These calculated values have been blurred a little, so none is exact.

The approximate r²SCAN (VASP, on a learned potential's structure, mesh ang: 32) number for the grain boundary segregation energy per defect of a (20-23) grain boundary in Ru with C in hole 3 is -0.34 eV.
Modelling Cu Σ5(210) GB (form II) + O_i (site 1) with approximate r2SCAN meta-GGA, one finds that the grain boundary segregation energy per defect is -0.94 eV.
When a Σ3(112) grain boundary in Mo with S for its roomy atom is treated with approximate r²SCAN (Ansatz, on a learned potential's structure, mesh ang: 32), the grain boundary segregation energy per defect is -1.18 eV.
Note that the approximate LDA (Quantum ESPRESSO, on a learned potential's structure) grain boundary segregation energy per defect for a Cu Σ3(111) grain boundary with O at interstitial site 3 (3-fold supercell) is -0.3 eV.
Entry for a Σ11(332) grain boundary in W with F for its roomy atom and H for its tight atom: approximate r2SCAN meta-GGA grain boundary segregation energy per defect = about -1.42 eV.
In the approximate r²SCAN+rVV10 (VASP, on a learned potential's structure, cutoff ev: 450, mesh ang: 32) description of a Σ13(510) grain boundary in Cu (second structure) with O at interstitial site 2, the grain boundary segregation energy per defect is about -1.1 eV.
[approximate r²SCAN (Ansatz, on a learned potential's structure, coarse mesh)] The grain boundary segregation energy per defect for the second variant of the Σ11(332) molybdenum grain boundary with sulfur in interstitial position 1 is about -3.3 eV.
In the case of the Mo Σ3(112) GB with interstitial O at site 3, the grain boundary segregation energy per defect from approximate r2SCAN meta-GGA is about -1.42 eV.
Q: What is the approximate r²SCAN (Ansatz, on a learned potential's structure, grain ang: 14, mesh ang: 32, relaxed ang: 10) grain boundary segregation energy per defect for the Rh Σ7(123) GB with interstitial O at site 2? A: about -0.88 eV.
The grain boundary segregation energy per defect that approximate LDA (Quantum ESPRESSO, on a learned potential's structure, mesh ang: 31) assigns to a Σ5(210) GB in Mo with interstitial S at site 2 is -2.49 eV.
For a Σ3(112) grain boundary in Ir with P for its tight atom, approximate r2SCAN meta-GGA gives the grain boundary segregation energy per defect as about -0.97 eV.
